According to ML-r2SCAN with HSE06 band edges, N_O in Ca6HfO8 in Fm-3m, #225 (remark: further charges may be stable) has a transition level ε(+/0) measured from the VBM of 1.4 eV.